A fitted model's guesses (not calculations).

| Crystal | Space group | Theory | Remark | Ionization potential (IP) [eV] |
|---|---|---|---|---|
| (100) Ba3Nd6Cu4MoO19 surface | C2/c | ML-DFT (r2SCAN) | 4f levels left out | 4.04 |